Crystal, Symmetry, Case, Theory, Ionization potential [eV]
Ba2Ca2SbPH2(102) slab, "P21, #4", -, ML-r²SCAN+rVV10, 3.20
Be2OSe(102) slab, "I-42d, #122", -, ML-r²SCAN, 6.15
Tl2InTaS5(152) slab, "Imm2, #44", -, ML-r²SCAN, 5.70
Zn2Cd2Ge3As4P4, R3c, (0001) surface, ML-r²SCAN, 4.89
Cr2WO6, P42/mnm, (110) surface, ML-r²SCAN+U, 6.51
Ge3N4(110) slab, "I-43d, #220", -, ML-r²SCAN, 5.95
PtSeS(001) slab, "P212121, #19", -, ML-r²SCAN+rVV10, 5.61
Mg3NbO5(100) slab, "C2/m, #12", -, ML-r²SCAN, 2.80
LaInS3, Pnma, (100) surface, ML-r²SCAN+rVV10, 6.19
Rb12In2Sn3Bi6Au9(0001) slab, "R-3m, #166", -, ML-r²SCAN, 2.78
K2CaAt4, Cmmm, (110) surface, ML-r²SCAN+rVV10, 5.53
Sr3Zr2O7(311) slab, "Cmcm, #63", -, ML-r²SCAN, 4.74
SrAg2Te2(102) slab, "Pnma, #62", -, ML-r²SCAN+rVV10, 4.53
K3Sb(111) slab, "Fm-3m, #225", -, ML-r²SCAN+rVV10, 2.06
Na3OI(101) slab, "P4/nmm, #129", -, ML-r²SCAN, 3.86
CaGdAlO4(100) slab, "Aem2, #39", -, ML-r²SCAN, 4.59